Estimates, from a fitted model

Columns: ML-estimated lattice part of the thermal conductivity [W/m·K]; ML-estimated melting temperature T_m [K]
Ca5Ga2Se6: 1.89 1500
La0.0273Ce0.8827Fe4Sb11.97 (space group Im-3, cubic): 1.53 1200
YZnSn: 4.16 1600
Pr2Zn5Cu5: 2.97 1000
Ge6LaO7Te3V: 2.06 1100
CoSbTe: 5.1 1300
RuGe0.18Sb2Te0.82: 1.31 1200
Ca3.35Pr0.66Bi2.4Sb0.6 (space group I-43d): 1.25 1700
Cu0.01Bi1.99Sb0.01Te3: 0.98 850
Nd0.92La0.08Co0.72Bi2.14 (space group P4/nmm, tetragonal): 1.33 1300
Ni6Rb2Sb8Si3Ti3: 2.47 1300
Cu0.01Bi2S2.4Te0.6: 0.78 980
GeIn4Te7 (space group P-3m1, trigonal): 0.84 900
RuIn2Te: 1.58 1200